Estimates, from a fitted model

For each compound: ML-estimated E_g^dir [eV]; ML-estimated bandgap [electronvolts]; ML-estimated heat of formation [eV/atom]
BaDyNaS3 | 3.5, 3.4, -2.18
MnCs2SiTe4 (No. 121) | 1.8, 1.8, -0.76
R-3m YbMn2Se4 | 0.71, 1.1, -1.17
Sn4S3O | 1.4, 1.2, -0.72
Pnma GeS0.9Se0.1 | 1.6, 1.5, -0.35
TeI2 | 1.3, 1.5, -0.09
NaCdI2Cl | 3.9, 3.4, -1.18
SrHoCuS3 | 2.7, 2.5, -1.92
Fe0.1Sn0.9Se | 0.66, 0.67, -0.42
K2Mn3S4 | 2.6, 2.5, -1.24
Ba6Ti6S17 | 0.56, 0.26, -1.91
ZnAl1.7Fe0.3O4 (No. 227) | 4.1, 3.9, -2.85
Li5Co2S5 | 1.9, 1.9, -1.12
Rb2NaI3 | 5.2, 5.4, -1.63
Rb2Y3ZnSb3O14 | 4.8, 4.1, -2.56
Fd-3m AgBiCl4 | 3.6, 2.9, -0.91
SbP6S10 | 2.7, 2.5, -0.26
ZnCd2In4S9 | 2.5, 2.6, -0.79
Ge0.59Sn0.41S | 1.4, 1.4, -0.45
Sn0.98Sb0.02S | 1.3, 1.1, -0.51
Cd3Cl2Te2 | 3.0, 2.6, -0.82
Al2Te | 2.0, 1.3, -0.29
Ge0.61Sn0.39S | 1.4, 1.4, -0.45
Eu2Nb2O7 (No. 63) | 1.9, 2.3, -3.24
SrCu3Sn4O12 | 2.8, 2.3, -1.78
Zn0.05Cd0.95In2Se4 | 1.7, 1.7, -0.67
(SnH3NH3)3Bi2I9 | 2.1, 1.2, -0.33
BaDyCuO3 | 3.5, 3.1, -2.78
GaS0.2Se0.8 | 2.3, 2.2, -0.90
Al0.19Ge0.81S | 2.2, 1.9, -0.54
MgCu3Ti4O12 | 2.3, 1.8, -2.54
Cs2K2TeCl8 | 4.1, 3.1, -1.67